Estimates from a network trained on simulations for known or invented materials (not calculations):

When Li3Ca3GaAs4 (space group P63mc, hexagonal) is calculated with ML-DD-r2SCANH with spin-orbit coupling, the predicted band gap is 1.37 eV. When Pb(OH)Br (space group C2/m, monoclinic) is calculated with ML-hybrid DFT (HSE06), the predicted band gap is 3.57 eV. When CsCu2IBrCl (space group I41/amd) is calculated with ML-hybrid DFT (HSE06), the predicted band gap is 3.32 eV. When InVF3 (space group C2/m, monoclinic) is calculated with ML-GW (G0W0@r2SCAN), the predicted band gap is 1.88 eV. When C10H12N8S2Zn (space group C2/c, monoclinic) is calculated with ML-DD-RSH-CAM with spin-orbit coupling, the predicted band gap is 6.86 eV. We ran ML-hybrid DFT (HSE06) on Li2HgSiSe4 (space group Pmn21, orthorhombic) and found that its predicted band gap is 2.37 eV. When NiHf(PO4)2 (space group C2/m, monoclinic) is calculated with ML-hybrid DFT (HSE06), the predicted band gap is 5.26 eV. We ran ML-hybrid DFT (HSE06) on LaEuSi6C6O18 (space group Ama2, orthorhombic) and found that its predicted band gap is 2.14 eV. We ran ML-hybrid DFT (HSE06) on Zr2Ru4AsGe (space group R-3m) and found that its predicted band gap is 0.00 eV. We ran ML-hybrid DFT (HSE06) on GaAlS3 (space group P3121, trigonal) and found that its predicted band gap is 3.35 eV. When KMnBr2Cl (space group P4/mmm, tetragonal) is calculated with ML-hybrid DFT (HSE06), the predicted band gap is 4.51 eV. We ran ML-hybrid DFT (HSE06) on SrCaY2F10 (space group P-1, triclinic) and found that its predicted band gap is 9.56 eV. We ran ML-hybrid DFT (HSE06) on orthorhombic EuNiO3 perovskite and found that its predicted band gap is 0.00 eV. We ran ML-hybrid DFT (HSE06) on RbCeAuTe3 (space group Cmcm, orthorhombic) and found that its predicted band gap is 1.00 eV. We ran ML-hybrid DFT (HSE06) on AuTh4Te4 (space group C2/m) and found that its predicted band gap is 0.00 eV. When RaNbO3 (space group Pm-3m) is calculated with ML-hybrid DFT (HSE06), the predicted band gap is 0.00 eV. When Rb3NaSrCl6 (space group R-3c, rhombohedral) is calculated with ML-hybrid DFT (HSE06), the predicted band gap is 6.46 eV. We ran ML-hybrid DFT (HSE06) on Ba2Ca3CrFe4O11 (space group Cm) and found that its predicted band gap is 2.25 eV. When SrZnHgPoO6 (space group R3m, rhombohedral) is calculated with ML-evGW0, the predicted band gap is 1.45 eV. When C8H8BrSO2 (space group P21) is calculated with ML-hybrid DFT (HSE06), the predicted band gap is 3.80 eV. We ran ML-GW (G0W0@r2SCAN) on BaAgTeF (space group P4/mmm) and found that its predicted band gap is 2.61 eV. We ran ML-hybrid DFT (HSE06) on SrZnIn4Si2 (space group P4222, tetragonal) and found that its predicted band gap is 0.00 eV. When W2SSe3 (space group Pbcm) is calculated with ML-hybrid DFT (HSE06), the predicted band gap is 1.47 eV. When Sc3Mn2Ga6 (space group Pnma, orthorhombic) is calculated with ML-hybrid DFT (HSE06), the predicted band gap is 0.00 eV.